In place of calculations or measurements, all entries below give a machine-learned model's estimate of what the named method would yield. Some random noise has been added.

The short answer is that the ML-estimated HSE06 pair dissociation energy (energy needed to split the neutral pair into isolated neutral defects) for an interstitial Cl atom directly beside substitutional Ag on the Sn site in SnO is 0.6 eV.
The value we adopt for the ML-estimated HSE06 pair stabilization energy (energy saved by combining two neutral defects into a neutral complex) of the 1NN complex of one Li atom in place of a host In atom with Mg on the In sublattice in In2O3 is about 0.4 eV.
Property: binding energy (separated minus paired, all defects neutral); system: a defect pair in monolayer WSe2 with a single C atom replacing Se next to substitutional Si on the W site; ML-estimated HSE06 value: 1.9 eV.
Checked the ML-estimated HSE06 association energy (energy released on pairing, with all species neutral) for Cu2O (Pn-3m) with the Si-on-O substitution sitting right next to interstitial Ti and got about 1.89 eV.
For a defect pair in bulk 2H-MoS2 with the Ru-on-Mo substitution next to an extra Co atom between lattice sites, the binding energy (cost of moving the two defects far apart, all species neutral) expected from ML-estimated HSE06 is 0.9 eV.
Entry for Pt at an interstitial site and an interstitial Cu atom in adjacent positions in the α-Al2O3 lattice: ML-estimated HSE06 pairing energy (isolated neutral defects minus neutral pair, positive if bound) = 1.74 eV.
